Machine-learning estimates, not calculations

Formula  Space group  Case  Theory  Remark  Result
CuAu-I ordered InGaAs2  -  nearest-neighbor pair of the In vacancy and a Ba atom occupying a Ga site, an ordered alloy  ML-estimated HSE06  -  charge-conserving binding energy for Ba_Ga(0) + v_In(-1) → Ba_Ga–v_In(-1) 1.29 eV
α-Al2O3  R-3c  La on the Al sublattice immediately neighbouring the Li_Al substitutional defect  estimated HSE06  shallow levels aren't counted  energy of the +1/0 transition above the valence band top 0.96 eV
anatase TiO2  -  complex of Br on the O site and Cu substituting for Ti  ML-predicted HSE06  -  energy released by the reaction Br_O(+3) + Cu_Ti(0) → Br_O–Cu_Ti(+3) 1.21 eV
c-In2O3  -  Sc-on-In substitution and the Na interstitial side by side  estimated HSE06  -  charge-neutral pair binding energy 0.12 eV
4H-SiC  P63mc  nearest-neighbour configuration of the S_C substitutional defect and Pt occupying one Si site  ML-estimated HSE06  shallow levels aren't counted  location of ε(0/-1) above the valence band edge 2.44 eV
silicon  -  Re_Si-Te_Si complex  estimated HSE06  shallow levels aren't counted  +1/0 ionization level above the VBM 1.04 eV
wurtzite GaN  -  one Mn atom in an interstitial position paired with the Sb_Ga substitutional defect at nearest-neighbour distance  ML-HSE06  -  binding energy evaluated at mid-gap -0.75 eV
monoclinic ZrO2  -  Mo on Zr's site next to Sn on Zr's site  surrogate HSE06  -  binding energy associated with Mo_Zr(+2) + Sn_Zr(0) → Mo_Zr–Sn_Zr(+2) 0.22 eV